# Neural-network predictions for real and hypothetical materials (not calculations)

We ran ML-hybrid DFT (HSE06) on the Sr2PdF6(100) surface in Cmce, No. 64 (from the bulk band edges) and found that its IP is 8.55 eV.
We ran ML-hybrid DFT (HSE06) on the MgHg2CdS4(102) surface in I-42m, No. 121 (from the bulk band edges) and found that its IP is 6.62 eV.
We ran ML-DFT (r2SCAN) on the Sc3TaO7(100) surface in Cmcm, No. 63 (from the bulk band edges) and found that its IP is 5.34 eV.
When the MgAl3SnN5(102) surface in P2_1, No. 4 (from the bulk band edges) is calculated with ML-DFT (r2SCAN), the IP is 5.70 eV.
When the Cu2GaAlS4(130) surface in C222_1, No. 20 (from the bulk band edges) is calculated with ML-r2SCAN+rVV10, the IP is 5.45 eV.
We ran ML-DFT (r2SCAN) on the (30-1) surface of Nb2O5 in C2/m (from the bulk band edges) and found that its IP is 7.41 eV.
When the Sr3Yb6ZrTi2O18(103) surface in I4mm, No. 107 (from the bulk band edges) is calculated with ML-DFT (r2SCAN), the IP is 5.08 eV.
We ran ML-r2SCAN+rVV10 on the (20-1) surface of RuOs3P8 in P2/m (from the bulk band edges) and found that its IP is 5.40 eV.